Machine-learning estimates, not calculations

At the ML-predicted r²SCAN level, C-vacancy-assisted migration of C-site Nb in 4H-SiC (2+ charge state) shows a migration barrier of 5.11 eV. At the ML-predicted HSE level, a N–Te defect pair (N_i–Te_O) in m-HfO2 shows a binding energy Eb for Fermi energy at the conduction band edge (energy cost of separating the pair) of 0.27 eV.